Q: What does ML-DFT (r2SCAN) give for a (11-20)-oriented surface of ScBiSe3 [R3c]?
A: The adsorption energy of O by r2SCAN is 0.31 eV.

Task: estimate the ML-DFT (r2SCAN) result for Zn4BaLa2Si3 [P-4m2].
Answer: plasma frequency 2.43 eV